Output of a DFT surrogate for possibly hypothetical materials (not simulated directly):

Zr3Si2 on ZnO(10-10) by ML-r2SCAN meta-GGA → specific interface energy γi -1.84 J/m^2
hexagonal TeSeSO (P6₃/mmc) by ML-HSE06 hybrid DFT → predicted electronic band gap 0.14 eV
amorphous Al33Sn30Zn22In15 oxide by ML-r2SCAN+rVV10 (remark: a learned potential made the glass) → density ρ 5.47 g/cm³
orthorhombic platinum silicide (100) deposited on orthorhombic Sr₃GeO(100) by ML-r2SCAN+rVV10 with HSE06 band edges (remark: this method failed a lab check) → electron barrier height 0.82 eV
Cd2ScNbO6 (R3) by ML-r2SCAN meta-GGA → optical dielectric constant calculated with r2SCAN 4.96
tungsten(111) contact to monolayer antimony telluride by ML-r2SCAN+rVV10 → unrelaxed work of separation W_sep 3.77 J/m^2
Hg in the Ir matrix (T = 550 K) by ML-r2SCAN meta-GGA → Gibbs energy of GB segregation -1.00 eV
Cmcm BaPd(010) on P4mm PbTiO3(100) by ML-r2SCAN+rVV10 with HSE06 band edges (remark: this method failed a lab check) → electron barrier height 0.21 eV
Zr4BN2 (R-3m) by ML-r2SCAN meta-GGA → plasma frequency ωp 3.25 eV
melt-quenched amorphous 40.8SrO·17.8Al₂O₃·13.8Ta₂O₅·27.6SiO₂ by an ML model of a learned potential → density ρ 4.49 g/cm³
cubic HfFePtAl (110) surface (F4̄3m) by ML-r2SCAN meta-GGA → *NH₃ adsorption energy ΔE from r2SCAN -1.23 eV
body-centered cubic lithium(100)/hexagonal ruthenium(101̄0) by ML-r2SCAN+rVV10 (remark: this method failed a lab check) → work of separation W_sep 2.72 J/m^2
orthorhombic ScHfMn₃C₅ (Pmn2₁) by ML-r2SCAN meta-GGA → modulus of rigidity (G) 130 GPa
tetragonal Ta₃Ti₁₁In₂Cu₃Au₃ (P4mm) by ML-r2SCAN meta-GGA → bulk modulus 142 GPa
In0.1875Al0.625Ga0.1875As0.5P0.5/Hg0.3125Mg0.6875S on Zn0.625Cd0.375Se(001) by ML-HSE06+SOC (remark: this method failed a lab check) → valence band offset of In₀.₁₈₇₅Al₀.₆₂₅Ga₀.₁₈₇₅As₀.₅P₀.₅ with respect to Hg₀.₃₁₂₅Mg₀.₆₈₇₅S 1.22 eV
monoclinic BaCO₃ (001) surface (P2₁/c), from the bulk band edges by ML-HSE06 hybrid DFT → valence band maximum below the vacuum level 6.07 eV